{"compound": "AuSn4Sb", "space_group": "Cmcm", "method": "ML-DFT-PBEsol", "intrinsic resistivity at 300 K [μΩ-cm]": 28}